Neural-network predictions for materials that may not exist (not calculations)

* monoclinic Cs1 H8 N4 Y1 in C2/c, no. 15: ML-r2SCAN meta-GGA shear modulus 8.0 GPa
* NaTa3Fe2Se9 in P21/m: ML-r²SCAN+rVV10 shear modulus 17.4 GPa